These calculated values have been blurred a little, so none is exact

At the approximate DFT-HSE06 level, v_O–F_O in tetragonal GeO₂ (remark: at or just beyond a band edge in HSE06) shows a transition level above valence band (0/-1) of 4.49 eV. At the approximate DFT-HSE06 level, C_O–C_O in ferroelectric orthorhombic HfO₂ (remark: a level of C_O–C_O may be missing) shows a binding energy (positive if they attract) (Fermi level at the conduction band's bottom) of -1 eV. According to approximate DFT-HSE06, P on C's site next to a vacancy of Si in 4H-SiC (P63mc) (remark: P_C–v_Si can rearrange into a lower defect; v_Si(-4) may not be converged; v_Si can rearrange into a lower defect) has a binding energy (positive if they attract) (P_C(+1) + v_Si(-4) → P_C–v_Si(-3)) of 3.82 eV.